Surrogate-model predictions for materials that may not exist (not calculations):

At the ML-r2SCAN+rVV10 level, In3Cu3Ta2S8 (C2, No. 5) (remark: without LO-TO splitting) shows a maximum zone-center phonon frequency (no LO-TO splitting) of 437 1/cm.